These calculated values have been blurred a little, so none is exact.

For reference, the approximate DFT (r2SCAN) energy of the highest saddle point for an impurity jump for zirconium-vacancy-assisted migration of zirconium-site lanthanum in monoclinic zirconia (net charge -5) is about 2.96 eV.
In the case of Mo migration by the vacancy mechanism in CoSi2 (Fm-3m, fluorite-type, on Co's site, paired with a vacancy of Co), the migration barrier for 3D diffusion from approximate DFT (r2SCAN) is about 2.55 eV.
Question: For iron diffusing interstitially in GaN (gallium nitride) (doubly positive, unpaired electrons: 4), what is the upper bound to the energy barrier for migration in three dimensions in approximate DFT (r2SCAN)? Answer: about 1.11 eV.
For nitrogen incorporated on the oxygen sublattice neighboring silicon incorporated on the scandium sublattice in cubic scandium oxide, approximate DFT (r2SCAN) gives the lowest calculated energy vs. the NN pair (charge 0, separation 4.8 Å) as about 0.6 eV.
Within approximate hybrid DFT (HSE06), the energy of the highest saddle point for an impurity jump for titanium-vacancy-assisted migration of titanium-site tungsten in anatase titanium dioxide (doubly negative) comes to 2.10 eV.
With the approximate DFT (r2SCAN) functional, the vacancy–solute binding energy (positive values indicate attraction) for Mo migration by the vacancy mechanism in Ru (P63/mmc, hcp, on Ru's site, paired with a vacancy of Ru) works out to about 0.0 eV.
